Estimates, from a fitted model

For each compound: ML-estimated formation enthalpy [eV per atom]; ML-estimated highest phonon frequency [cm⁻¹]; ML-estimated Debye temperature [kelvin]; ML-estimated bulk modulus B [GPa]
Nd4V5S13 = -1.7 384 340 96
GdAg3 = -0.19 151 190 75
NH4Fe(NH3)F4 = -1.3 2610 410 32.6
SrPbF4 = -3.2 333 270 61
KSbSO6 = -1.8 1183 350 44.2
RbLiTiF6 = -3.4 693 320 28.7
CuSe6O13 = -0.9 931 270 30.9
MnZrSnSe5 = -0.9 244 210 39.5
BaEuCl4 = -2.9 214 200 33.7
LuY2 (No. 194) = -0.10 147 210 43.5
Sn3As5Se10 = -0.27 233 210 38.9
IrSeO (No. 14) = -0.61 529 310 177
Ba5In3 = -0.43 113 130 19.0
K3CdSnBr9 = -1.4 229 140 14.5
AgAs3 = 0.03 269 230 53
Al3Cd2Ge2N7 = -0.77 824 590 180